Y2VPt3Si4 (space group P-4m2) by ML-DFT-r2SCAN → interband ε2 (1.25 eV) 25.2
SrPd2Zn5 (space group P-42m) by ML-DFT-r2SCAN → interband ε2 (1.25 eV) 30.7
Lu3Ru2Rh (space group P3) by ML-DFT-r2SCAN → interband ε2 (1.25 eV) 20.4
Bi8PAg2 (space group C2/m) by ML-DFT-r2SCAN → interband ε2 (1.25 eV) 49.8